Surrogate-model predictions

| Crystal | Space group | Case | Method | Remark | Result |
|---|---|---|---|---|---|
| quartz (SiO$_{2}$) | P3$_{2}$21, No. 154 | substitutional calcium impurity at the silicon site complexed with a substitutional carbon impurity at the silicon site (Ca$_{\mathrm{Si}}$–C$_{\mathrm{Si}}$) | ML-estimated HSE06 hybrid DFT | shallow levels aren't counted | donor ionization energy (+1/0) 6.46 eV |
| BN | F$\bar{4}$3m, No. 216 | vacancy-mediated lutetium diffusion on the boron sublattice, zinc-blende, q = -3 | estimated r2SCAN meta-GGA | - | migration barrier 3.68 eV |
| SiC | F-43m | As migration by the vacancy mechanism, 3C, on C's site, paired with a vacancy of C, charge +3 | surrogate r2SCAN meta-GGA | - | migration barrier 6.53 eV |
| cassiterite (SnO$_{2}$) | - | interstitial vanadium complexed with a substitutional indium impurity at the tin site | ML-predicted HSE06 hybrid DFT | shallow levels aren't counted | ε(+1/0) − E$_{v}$ 2.79 eV |